Surrogate-model predictions for materials that may not exist (not first-principles results).

1. MgGe(BO3)2 (R-3): ML-r2SCAN+U mean electron mass 1.08 electron masses
2. ScZr3B (Pm-3m): ML-r2SCAN meta-GGA shear modulus 65 GPa
3. Be (0001)–Ti-terminated PbTiO3 (100) interface: ML-r2SCAN+rVV10 (remark: this method failed a lab check) work of separation 1.12 J/m²
4. Re (0001)–ScN (001) interface: ML-r2SCAN+rVV10 with HSE06 band edges electron barrier -0.24 eV